These calculated values have been blurred a little, so none is exact.

When F-43m ZnSe(110) on Pmc21 AlGaN2(100) [wurtzite (11-20)] is treated with approximate r2SCAN+rVV10 with HSE06 band edges, the valence band discontinuity ΔEv (positive if higher in the film) is about 1.50 eV.
The short answer is that the approximate r²SCAN E(impurity at interface) − E(impurity in bulk Si) for Mg in place of Ge or Si at the interface of Si0.75Ge0.25 on Si(001) (1.69×10¹⁴ per cm²) (remark: the alloy is an ordered stand-in) is -0.29 eV.
For MoxW1−xS2 (x = 0.5)/ZrSeS bilayer (remark: this method failed a lab check: barrier for holes), the valence band discontinuity ΔEv (positive if higher in the bottom layer) expected from approximate r2SCAN+rVV10 with HSE06 band edges is about 0.18 eV.
If approximate r2SCAN+rVV10 is used for the TiAl(101)/Ti-ended Ti2AlC(0001) (211 MAX type) interface, the resulting interfacial cleavage energy is 3.99 J/m².
